Neural-network predictions for known or invented materials.

1. Sr2Zn11Hg2Te9S4 (space group P21/c), temperature: 300: ML-r2SCAN meta-GGA κL (avg., isotopically pure, 300 K, r2SCAN-BTE) 0.65 W/(m·K)
2. C19H18ClNO (space group P-1): ML-r2SCAN+rVV10 hole effective mass 10.3 mₑ
3. Ti4Mo3Pt(112) slab (space group Pmmm): ML-BEEF-vdW, on RPBE's structures E_ads(H) from BEEF-vdW -0.92 eV
4. K2LiVO4 (space group C2/m): ML-r2SCAN meta-GGA hole effective mass 7.4 mₑ